Machine-learning estimates, not calculations

Formula & Case & Theory & Binding energy (positive if they attract) (In_Zn(+1) + Re_Zn(+2) → In_Zn–Re_Zn(+3)) [eV] \\
\hline
zinc-blende ZnSe & In_Zn-Re_Zn pair & ML-HSE06 & -0.58 \\